# A fitted model's guesses for known or invented materials

When BiCdVO5 [Pmm2, #25] is calculated with ML-DFT-r2SCAN, the average phonon wavenumber is 330 1/cm.
We ran ML-DFT-r2SCAN on Si2Sn6B2Mo2O25 [Pnma, #62] and found that its average phonon wavenumber is 459 1/cm.
We ran ML-r2SCAN+U on RbCoO2 [P4/nmm, #129] and found that its average phonon wavenumber is 283 1/cm.
We ran ML-DFT-r2SCAN on CaSn4HgF12 [C2/c] and found that its average phonon wavenumber is 205 1/cm.
When PtPd2S3 [P-3m1, #164] is calculated with ML-DFT-r2SCAN, the average phonon wavenumber is 225 1/cm.
When TiBi2Te4 [R-3m, #166] is calculated with ML-r2SCAN+rVV10, the average phonon wavenumber is 97 1/cm.
When Bi2(CO3)Cl2 [P4/mbm, #127] is calculated with ML-DFT-r2SCAN, the average phonon wavenumber is 347 1/cm.
When potassium tetrathiovanadate [Pnma, #62] is calculated with ML-r2SCAN+rVV10, the average phonon wavenumber is 186 1/cm.
We ran ML-DFT-r2SCAN on Pb2(SiO3)Cl2 [P4/mbm, #127] and found that its average phonon wavenumber is 292 1/cm.
We ran ML-DFT-r2SCAN on YCa [Pm-3m, #221] and found that its average phonon wavenumber is 111 1/cm.
We ran ML-r2SCAN+U on HfV4O6 [Pnma] and found that its average phonon wavenumber is 352 1/cm.
We ran ML-r2SCAN+rVV10 on Ba6Te3Se2S [C2/m] and found that its average phonon wavenumber is 93 1/cm.
When ScCoSi [Pnma, #62] is calculated with ML-DFT-r2SCAN, the average phonon wavenumber is 250 1/cm.
We ran ML-DFT-r2SCAN on Sc2MnTeO8 [P-3, #147] and found that its average phonon wavenumber is 403 1/cm.
When Na2LiEr2ScO6 [P21/c] is calculated with ML-DFT-r2SCAN, the average phonon wavenumber is 305 1/cm.
We ran ML-DFT-r2SCAN on AgMn2BiS4 [I-42m, #121] and found that its average phonon wavenumber is 168 1/cm.